Values estimated by a neural network (not calculations):

| formula | symmetry | case | functional | remark | result |
|---|---|---|---|---|---|
| ScMnNiP<sub>2</sub> | I-4m2 | - | ML-r2SCAN meta-GGA | - | G-modulus 80 GPa |
| TaCu3Po4 | P-43m | - | ML-HSE06 hybrid DFT | - | predicted bandgap energy 1.4 eV |
| SrScAu<sub>2</sub>Ga (112) surface | I-4m2 | - | ML-r2SCAN meta-GGA | - | surface energy σ 0.9 J m-2 |
| CuSrO<sub>2</sub> | Cmme | - | ML-r2SCAN+U | - | G-modulus 57 GPa |
| SrRh<sub>2</sub>Ta<sub>2</sub>O<sub>9</sub> | Cmc2<sub>1</sub> | Sr vacancy migration, ion charge: 2, path: the easiest | ML-HSE06 on a learned potential's paths | - | barrier height for migration 4.1 eV |
| Rb<sub>3</sub>Bi(PO<sub>4</sub>)<sub>2</sub> | P-3m1 | - | ML-HSE06, on the structure from r2SCAN | - | HSE06 electronic dielectric constant 2.8 |
| BaGa<sub>2</sub>O<sub>4</sub> | Fd-3m | - | ML-r2SCAN meta-GGA | - | electron effective mass 0.3 m_e |
| a-SiAlON (31.5 at.% Si, 6.9 at.% Al, 38.2 at.% O and 23.4 at.% N) | - | - | ML-r2SCAN with HSE06's shift | a learned potential made the glass; this method failed a lab check | predicted Tauc optical gap 5.4 eV |
| LaMoBO<sub>6</sub> | P2<sub>1</sub> | - | ML-r2SCANh | - | predicted bandgap energy 4.8 eV |
| Sr2NiF6 | Fm-3m | - | ML-HSE06 hybrid DFT | - | high-frequency dielectric constant ε<sub>∞</sub> 2.3 |
| amorphous Ti65Co35 oxide | - | - | ML-r2SCAN meta-GGA | a learned potential made the glass | DC dielectric constant 26 |
| monoclinic Zn<sub>3</sub>Mo<sub>2</sub>O<sub>9</sub>(001)/cubic Cu<sub>3</sub>TaSe<sub>4</sub>(110) | - | - | ML-r2SCAN+rVV10 with HSE06 band edges | - | valence band step from Cu<sub>3</sub>TaSe<sub>4</sub> to Zn<sub>3</sub>Mo<sub>2</sub>O<sub>9</sub> -2.2 eV |
| ThGa<sub>2</sub>C<sub>3</sub>N<sub>8</sub> | R-3c | - | ML-r2SCAN meta-GGA | - | electron effective mass 1.5 m_e |
| Ca<sub>3</sub>Nb<sub>6</sub>O<sub>11</sub> | P-3m1 | - | ML-r2SCAN, quasi-harmonic to first order | - | r2SCAN-calculated average linear thermal expansivity at T = 300 K 6 ppm/°C |
| KBa<sub>2</sub>V<sub>4</sub>Ti<sub>2</sub>N<sub>11</sub> | P4bm | - | an ML model of an optimally tuned hybrid with spin-orbit coupling | - | predicted bandgap energy 1.8 eV |
| Sb(0001) on Zr-ended CaZrO3(010) (orthorhombic perovskite structure) | - | - | ML-r2SCAN+rVV10 with HSE06 band edges | - | n-type Schottky barrier height 3.0 eV |